| compound | space group | system | method | remark | result |
|---|---|---|---|---|---|
| YZr5Sc3V6N8 | Pmm2 | - | ML-r²SCAN | - | predicted electronic band gap 0.00 eV |
| Cs3Rb2TiCuNiO8 | P-1 | - | ML-HSE06, on the structure from r2SCAN | - | optical dielectric constant 3.06 |
| LaRu3 | R-3m | - | ML-r²SCAN | - | Drude plasma energy ħΩ_p 3.35 eV |
| YZn3 | Cmcm | - | ML-r²SCAN | - | predicted electronic band gap 0.00 eV |
| cubic Pb(100) deposited on orthorhombic Zn2SnO4(001) [spinel (100)] | - | - | ML-r2SCAN+rVV10 | this method failed a lab check | work of separation per unit area 1.03 J/m^2 |
| interface of BiScO3 with Ba0.5Sr0.5Zr0.25Ti0.75O3 on a (001) BiAl0.5Lu0.5O3 substrate | - | - | an ML model of a dielectric-dependent hybrid+SOC | this method failed a lab check | conduction-band offset (Ba0.5Sr0.5Zr0.25Ti0.75O3 minus BiScO3) -0.94 eV |
| MnAu2F8 | P2_1/c | - | ML-r2SCAN+U | - | electron band mass 3.0 mₑ |
| a-Si21.7Al6.5Zr6.2O65.6 | - | - | ML-r2SCAN+rVV10 | a learned potential made the glass | per-atom formation energy -3.10 eV atom⁻¹ |
| InGe3N5 | P2_1 | - | ML-r2SCAN, quasi-harmonic to first order | - | direction-averaged linear expansion coefficient αL(300 K) computed with the r2SCAN functional 3.1 10⁻⁶/K |
| quartz-structured SiO2(0001) covered by Re(0001) | - | - | ML-r2SCAN+rVV10 with HSE06 band edges | - | n-type Schottky barrier height 2.69 eV |
| PbZn12Si5O24 | P1 | neutral V_Pb defect, Pb-rich regime | ML-r²SCAN | - | E_f 7.09 eV |
| Na3TaBi2N6 | P-6m2 | temperature: 300 | ML-r²SCAN | - | mean κ_lat at room temperature with no phonon–isotope scattering (r2SCAN phonon BTE) 6.1 W/(m·K) |